Machine-learning estimates for known or invented materials (not first-principles results)

formula, symmetry, system, method, remark, result
silicon zirconium oxynitride glass (Si0.92Zr0.08O1.479N0.347), -, -, ML-DFT-r2SCAN, a learned potential made the glass, static dielectric constant 5.30
Ac2O2Se, "I4/mmm, No. 139", -, ML-DFT-HSE06, -, static relative permittivity 21.0
SrCa3Mg4Ga4Ge8, "I-4m2, No. 119", -, ML-DFT-r2SCAN, -, ΔHf -0.41 eV per atom
La4TiSi2CO14, "P4bm, No. 100", "La vacancy (VLa), growth conditions giving the lowest defect formation energy", ML-r2SCAN with HSE06 band edges, further charges may be stable, midgap formation energy 2.49 eV
S0.37As0.29Al0.19Se0.15 glass, -, -, an ML model of a learned potential, -, ρ 3.29 g/cc
amorphous S23Sb5Se72, -, -, ML-DFT-HSE06, a learned potential made the glass, predicted band gap excluding tail states 2.22 eV
La4CuMn3O12, P-1, (011) surface, ML-DFT-r2SCAN, -, workfunction 3.76 eV
Pb2(PO4)F2, "C2/c, No. 15", "F-on-O antisite (FO), growth conditions giving the lowest defect formation energy", ML-r2SCAN with HSE06 band edges, further charges may be stable, midgap formation energy 0.34 eV